ML estimates (not first-principles results).

R-3m B(11-20) on Pnna GeAsSe(001) by ML-r2SCAN+rVV10 with HSE06 band edges -> VBO (B − GeAsSe) 1.4 eV